However they are worded, all statements below give machine-learned estimates of the named method's results, not calculations or measurements. Some random noise has been added.

In this work, the relaxed adhesion energy (work per area to split the interface, minimized over which surface keeps the impurity) for TiAl(101) deposited over 6.3 atoms/nm² of H on Ti-ended Mn5Si3-type Ti5Si3(0001) (remark: this method has passed no lab check, and failed one on pairs that react) at the estimated r2SCAN+rVV10 level is 2.5 J/m².
The estimated r2SCAN work of separation (relaxed separated slabs minus the joined interface, per unit area, with the impurity on its preferred side) for the interface between W(110) and TiN(001) (rock salt structure) containing 8.4 atoms of O per square nanometre (remark: not checked against measurements) is 1.35 J/m2.
The estimated r2SCAN functional places the work of separation after relaxation for the Sn(100)/ζ-Fe2N-type W2C(111) interface after the addition of 8.2 atoms of B per square nanometre (remark: not checked against measurements) at 1.0 J/m².
The relaxed adhesion energy (work per area to split the interface, minimized over which surface keeps the impurity) obtained with estimated r2SCAN for the CuAu(101)/LiF(001) (rock salt structure) interface with 10.1 atoms of Mn per square nanometre (remark: not checked against measurements) is 0.8 J/m².
Checked the estimated r2SCAN relaxed work of separation (cost per unit area of detaching the film, with the impurity on the more favourable face) for Ti(0001) bonded to ScN(001) (rock salt structure) with N impurities at 4.0e14 cm⁻² in between (remark: not checked against measurements) and got about 2.9 J/m2.
As for anti-CdI2-type Ta2C(01-12) coated with Os(0001), with 11.0 Cl atoms per square nanometre at the boundary (remark: not checked against measurements), the relaxed adhesion energy (work per area to split the interface, minimized over which surface keeps the impurity) with estimated r2SCAN comes out at about 0.3 J/m².
Using estimated r2SCAN, we find that the separation energy per unit area (after relaxation, impurity kept on the side that minimizes the energy) for the Cu3Au(111)-on-ZrO2(101) (tetragonal zirconia structure) interface carrying H at a coverage of 0.90 ML (remark: not checked against measurements) is about 0.2 J/m².
In the estimated r2SCAN+rVV10 description of wurtzite-type AlN(10-10) covered first with 4.9 atoms of F per square nanometre and then with Ni(111) (remark: this method failed its lab check), the relaxed work of separation (cost per unit area of detaching the film, with the impurity on the more favourable face) is 1.72 J/m².
